Surrogate-model predictions

crystal	functional	remark	W_sep [J/m2]
P4/mcc TaTe4(110) on Fm-3m Pt(111)	ML-r2SCAN+rVV10	-	1.56
Al-ended 211 MAX-structured Ti₂AlN(0001)–Pt₃Sn(111) interface	ML-r2SCAN+rVV10	this method has passed no lab check, and failed one on pairs that react	3.81
monoclinic YTaO₄(001) with a face-centered cubic Pd(110) overlayer	ML-r2SCAN+rVV10	this method failed a lab check: work of separation	1.28
face-centered cubic Al(110) with a tetragonal Pt₂Si(112) overlayer	ML-r2SCAN+rVV10	-	3.07
C49 HfGe₂(010) with a body-centered cubic Mo(110) overlayer	ML-r2SCAN+rVV10	-	4.03
Pbcn Mo2C(101) on Cmcm BaZnOS(110)	ML-r2SCAN+rVV10	this method failed a lab check: work of separation	2.48
cubic Rb₃AuO(100) with a chalcopyrite MgGeP₂(100) overlayer	ML-r2SCAN+rVV10	-	1.5
cubic ScAl₃(111) with a cubic Mo₃Ga(100) overlayer	ML-r2SCAN+rVV10	-	3.44
rhombohedral PdCoO₂(0001) with a hexagonal MnAs(10-10) overlayer	ML-r2SCAN+rVV10	-	3.21
Pu2C3-type Y₂C₃(100) with a L12-ordered CuAu₃(100) overlayer	ML-r2SCAN+rVV10	-	2.71
cubic TiNiSn(110) with a cubic ScPt₃(110) overlayer	ML-r2SCAN+rVV10	this method failed a lab check: work of separation	4.37
orthorhombic VB(010) with a face-centered cubic Au(111) overlayer	ML-r2SCAN+rVV10	-	3.58